Machine-learning estimates, not calculations

zinc-blende gallium phosphide [No. 216], Nb at the Ga position neighboring Ti at the Ga position by estimated hybrid DFT (HSE06) (remark: shallow levels aren't counted) → transition level ε(0/+1) measured from the VBM 1.17 eV